Estimates, from a fitted model

# ML-estimated lattice constant [Å]; ML-estimated incompressibility [GPa]; ML-estimated melting temperature [kelvin]; ML-estimated formation enthalpy [eV per atom]; ML-estimated volume per atom V₀ [Å³]
hexagonal Co$_{3.9}$Ge$_{0.1}$ (cobalt germanide) (P6$_{3}$/mmc, #194), 2.996 189 1628 -0.03 11.10
cubic PdSiTi (Im$\bar{3}$m, #229), 6.45 176 1921 -0.85 14.74
hexagonal Gd$_{0.1}$Pr$_{0.9}$B$_{2}$Ir$_{3}$ (P6/mmm, #191), 5.822 244 2364 -0.63 13.67
hexagonal Ni$_{6}$Ge$_{0.8}$P$_{2.2}$ (P$\bar{6}$2m, #189), 7.37 186 1382 -0.47 11.32
hexagonal Co$_{0.8}$Pd$_{0.2}$ intermetallic (P6$_{3}$/mmc, #194), 2.961 187 1614 -0.02 11.88
cubic BaGd$_{2}$Se$_{4}$ (barium gadolinium selenide) (I$\bar{4}$3d, #220), 9.63 57 1844 -2.21 27.9